# ML estimates for possibly hypothetical materials (not first-principles results)

ML-r²SCAN+rVV10 predicts that monolayer arsenene on TiC(100) has an unrelaxed work of adhesion of 0.63 J/m².